Task: estimate the ML-r2SCAN result for Pt₅MgSc₆ (space group Immm, #71).
Answer: square root of the mean-square Fermi velocity 4.06 ×10⁵ m/s